Machine-learning estimates for known or invented materials:

ML-HSE06 with spin–orbit coupling predicts that the interface of Al$_{0.75}$Ga$_{0.25}$As$_{0.5625}$P$_{0.4375}$ with Al$_{0.6875}$Ga$_{0.3125}$Sb, coherently strained to (001)-oriented In$_{0.875}$Al$_{0.125}$As (remark: this method failed a lab check) has a hole barrier from the first layer into the second of -0.6 eV.